* Sc2Pt on 4H-SiC(000-1): ML-r2SCAN interfacial energy 1.21 J/m^2
* P21/m Bi2In4S9(001) on Fm-3m SnTe(100), fit 2: ML-r2SCAN+rVV10 with HSE06 band edges barrier height for holes going from Bi2In4S9 to SnTe -2.01 eV